# Properties predicted by machine learning for known or invented materials (not calculations)

monoclinic Zn3O2S (Cc, #9), O-on-Zn antisite defect; ML-r²SCAN with HSE06 band edges (remark: further charges may be stable); donor level (1+/0) above E_v: 0.9 eV
tetragonal lanthanum vanadate (I4_1/a, #88), O interstitial; ML-hybrid DFT (HSE06) (remark: further charges may be stable); donor level (1+/0) above E_v: 1.1 eV
orthorhombic bismuth orthovanadate, N substitutional on O; ML-hybrid DFT (HSE06) (remark: further charges may be stable); donor level (1+/0) above E_v: 1.1 eV
rhombohedral BaAl2O(BO3)2 (R32, #155), Sc substitutional on Al; ML-r²SCAN with HSE06 band edges (remark: further charges may be stable); donor level (1+/0) above E_v: 0.8 eV
trigonal intermetallic SrMg2Bi2 (P-3m1, #164), Te substitutional on Bi; ML-r²SCAN+rVV10 with HSE06 band edges (remark: further charges may be stable); donor level (1+/0) above E_v: 1.1 eV
orthorhombic ordered Hg0.5Cd0.5S (Pna2_1, #33), S-on-Hg antisite defect; ML-hybrid DFT (HSE06) (remark: further charges may be stable); donor level (1+/0) above E_v: 0.6 eV
SrNb2O6 (Pbcn), interstitial O; ML-r²SCAN with HSE06 band edges (remark: further charges may be stable); donor level (1+/0) above E_v: 1.4 eV
ScZrNi2SnSb (R3m), Al on Sc's site; ML-r²SCAN+rVV10 with HSE06 band edges (remark: further charges may be stable); donor level (1+/0) above E_v: 0.0 eV
cubic hafnium nickel antimonide (Hf3Ni3Sb4) (I-43d, #220), Nb substitutional on Hf; ML-r²SCAN+rVV10 with HSE06 band edges (remark: further charges may be stable); donor level (1+/0) above E_v: 0.6 eV
monoclinic zirconium pyroarsenate (P2_1, #4), Zr-on-O antisite defect; ML-r²SCAN+rVV10 with HSE06 band edges (remark: further charges may be stable); donor level (1+/0) above E_v: 3.7 eV
InGaAs2 (I-42d), Sn on Ga's site; ML-DD-RSH-CAM (remark: further charges may be stable); donor level (1+/0) above E_v: 0.9 eV
cubic polonium dioxide (Fm-3m, #225), H in an interstitial position; ML-hybrid DFT (HSE06) (remark: further charges may be stable); donor level (1+/0) above E_v: 2.5 eV